Learned estimates of DFT results for known or invented materials:

P4mm BaTiO3(110) on Cmcm InPO4(010)
functional: ML-r2SCAN+rVV10
dipole potential step across the interface: -1.94 eV